Estimates for ideal, clean interfaces

surrogate r2SCAN+rVV10 gives Mo2N(001) [I4_1/amd] grown on TbZn(100) [Pm-3m] an ideal work of separation of 3.4 J/m2.
surrogate r2SCAN+rVV10 predicts that Bi(0001)/Nb2C(0001) (remark: this method has passed no lab check, and failed one on pairs that react) has an ideal work of separation of 2.1 J/m2.
surrogate r2SCAN+rVV10 gives P63/mmc Be(10-11) on Fm-3m Pt(100) an ideal work of separation of 5.4 J/m2.
surrogate r2SCAN+rVV10 predicts that HfTe3(001) [P2_1/m] grown on YH2(111) [Fm-3m] has an ideal work of separation of 1.2 J/m2.
surrogate r2SCAN+rVV10 predicts that CuAu3(100) [Pm-3m] grown on MoS2(0001) [R3m] (remark: this method failed a lab check: work of separation) has an ideal work of separation of 1 J/m2.
surrogate r2SCAN+rVV10 predicts that TaNi3(010) [Pmmn] grown on Cr3C(010) [Pnma] has an ideal work of separation of 6 J/m2.
surrogate r2SCAN+rVV10 predicts that C2/c Pd5B2(100) on Pm-3m TiTc(110) has an ideal work of separation of 4.1 J/m2.
surrogate r2SCAN+rVV10 gives P42/mnm CoGa3(100) on Fd-3m YIr2(111) an ideal work of separation of 3.9 J/m2.
surrogate r2SCAN+rVV10 predicts that Pna21 MgGeN2(010) on I-4 Cu2ZnSnS4(100) has an ideal work of separation of 1.1 J/m2.
surrogate r2SCAN+rVV10 predicts that Fm-3m InTe(110) on Pnma YF3(010) (remark: this method failed a lab check: work of separation) has an ideal work of separation of 0.4 J/m2.
surrogate r2SCAN+rVV10 gives Mo(110)/Al2SiO5(001) (remark: this method failed a lab check: a work of adhesion's change between two substrates) an ideal work of separation of 1.5 J/m2.
surrogate r2SCAN+rVV10 gives DyH2(111) [Fm-3m] grown on K2UO4(001) [I4/mmm] (remark: this method failed a lab check: work of separation) an ideal work of separation of 0.6 J/m2.
surrogate r2SCAN+rVV10 predicts that ScTe(10-13) [P6_3/mmc] grown on Fe3Al(111) [Fm-3m] has an ideal work of separation of 2.5 J/m2.
surrogate r2SCAN+rVV10 gives LiPd(10-11) [P-6m2] grown on CsAu(110) [Pm-3m] (remark: this method failed a lab check: work of separation) an ideal work of separation of 1 J/m2.
surrogate r2SCAN+rVV10 predicts that P63/mmc AlTi4N3(0001) on P63/mmc Na3As(0001) (remark: this method failed a lab check: work of separation) has an ideal work of separation of 1 J/m2.
surrogate r2SCAN+rVV10 predicts that TaMoN(001) [P4/nmm] grown on YZn(110) [Pm-3m] has an ideal work of separation of 2.2 J/m2.